Surrogate-model predictions

At the ML-r2SCAN+rVV10 level, orthorhombic WTe2(001) on cubic GeTe(111) (remark: this method failed a lab check: work of separation) shows a work of separation of 0.3 J/m². According to ML-r2SCAN+rVV10, cubic V3Si(100) on scheelite ZrGeO4(001) (remark: this method failed a lab check: work of separation) has a work of separation of 2.59 J/m². At the ML-r2SCAN+rVV10 level, cubic HfRu(110) on rhombohedral BiI3(01-12) (remark: this method failed a lab check: work of separation) shows a work of separation of 1.85 J/m². According to ML-r2SCAN+rVV10, the trigonal boria-type B2O3(01−11)–Na(110) interface (remark: this method failed a lab check: a work of adhesion's change between two substrates) has a work of separation of 0.46 J/m².